These calculated values have been blurred a little, so none is exact

- hafnia (Pca2₁, #29), Al-for-Hf substitution adjacent to a Sc-for-Hf substitution: approximate HSE06 (remark: the host may rearrange around Al_Hf–Sc_Hf(0); the host may rearrange around Al_Hf(+1); the host may rearrange around Sc_Hf(+1)) pair binding energy (Fermi level at the host's own trapped hole's level, positive means attraction) 1.17 eV